Crystal, Symmetry, Theory, E_coh [eV/atom]
Zr6Cu7Mg16, Fm-3m, ML-DFT (r2SCAN), 3.15
Y2ZrAg2, P4/mbm, ML-DFT (r2SCAN), 4.06
Ba6Sr2Ca3Pt4O18, Pm-3m, ML-DFT (r2SCAN), 5.17
HfThSc2Sb2O12, P-6m2, ML-DFT (r2SCAN), 6.29
Ca2BTaO6, P-1, ML-DFT (r2SCAN), 6.75
Zr2CuRh2, P4/mbm, ML-DFT (r2SCAN), 5.82
SrAlSi3Pd, P4/nmm, ML-DFT (r2SCAN), 4.34
Ba2Au3AlGe4, P-4m2, ML-DFT (r2SCAN), 3.90